Estimates, from a fitted model

# ML-estimated volume per atom [Å³ per atom]; ML-estimated melting point [K]; ML-estimated thermal conductivity [W/(m K)]; ML-estimated formation enthalpy per atom [eV/at.]
B6Hg3O18Rb6Sm2 | 15.59, 1179, 1.11, -2.34
SrRb2Mo2O8 | 17.98, 1297, 1.47, -2.41
Gd2Ni2Pb | 21.0, 1350, 17.1, -0.50
Li2RuS9Sn3 | 20.8, 1017, 1.12, -0.72
Au5S3 | 21.8, 829, 2.16, -0.04
InB2 | 11.37, 1406, 66, 0.18
Na2MoC3TeN3 | 18.25, 766, 2.22, -0.14
BrIn3Nd5 | 29.3, 1472, 2.82, -0.80
ClH2O3SrTl | 14.20, 998, 1.63, -1.59
Ag2B2Bi2H9S3Sb (Pc) | 15.61, 573, 0.98, -0.11
O19Sr4W6 | 13.11, 1714, 9.7, -2.60
Na2O16Ta2W3 | 13.12, 1473, 2.10, -2.49
K0.96Rh1.16Ce0.84O4 | 13.79, 1611, 3.73, -2.19
YTi0.92Sr0.08O3 | 11.71, 2321, 2.84, -3.61
H8MnNa2O12P2 | 9.94, 701, 1.51, -1.72
Cd3Cs2F12Mg2 | 15.60, 1217, 1.41, -3.00